# Surrogate-model predictions for known or invented materials

Calculations on monoclinic Dy₂OSe₂ (space group No. 14) with ML-r2SCAN yield a bulk over shear modulus of 2.09.
Calculations on rhombohedral NaBiSe₂ (space group No. 166) with ML-r2SCAN+rVV10 yield a bulk over shear modulus of 1.63.
With ML-r2SCAN, we obtain for monoclinic Lu₃Si₂O₆Cl₅ (space group No. 12) a bulk over shear modulus of 1.86.
With ML-r2SCAN, we obtain for tetragonal Ga₁₂BiAs₃S₈ (space group No. 99) a bulk over shear modulus of 1.82.
With ML-r2SCAN, we obtain for tetragonal MnAgZn₂ (space group No. 123) a bulk over shear modulus of 2.52.
With ML-r2SCAN, we obtain for rhombohedral Ca₂ZnWO₆ (space group No. 146) a bulk over shear modulus of 2.45.
With ML-r2SCAN, we obtain for triclinic NaRuSiO₅ (space group No. 1) a bulk over shear modulus of 1.71.
With ML-r2SCAN+U, we obtain for CsW6Sb2O24(NO2) (space group R3) a bulk over shear modulus of 1.29.